Machine-learning estimates for possibly hypothetical materials

With ML-r²SCAN, we obtain for Rb3Ga2F9 in P63/mmc an estimated energy band gap of 7.0 eV.

With ML-r²SCAN, we obtain for tetragonal PdTi$_{3}$Zn$_{4}$ in P4/mmm an estimated energy band gap of 0.0 eV.

Calculations on monoclinic B$_{6}$CoFe$_{2}$ in C2/m with ML-r²SCAN yield an estimated energy band gap of 0.0 eV.

Calculations on orthorhombic CaCuMnS$_{4}$Zn in Cmm2 with ML-r²SCAN yield an estimated energy band gap of 0.0 eV.

Calculations on trigonal AsCaI in P3m1 with ML-r2SCAN+rVV10 yield an estimated energy band gap of 0.1 eV.

With ML-r2SCAN+rVV10, we obtain for orthorhombic BaO$_{6}$TiW in Pmc2$_{1}$ an estimated energy band gap of 2.9 eV.

Calculations on tetragonal Au$_{5}$CaIn in I-4m2 with ML-r²SCAN yield an estimated energy band gap of 0.0 eV.

Calculations on Rh2NbIn in Fm-3m with ML-r2SCAN+rVV10 yield an estimated energy band gap of 0.0 eV.